Calculated results with some random noise added

formula	system	functional	Eb for neutral defects (positive means attraction) [eV]
4H-SiC	Ga(Si)–Ti(Si)	approximate HSE06 hybrid DFT	-0.01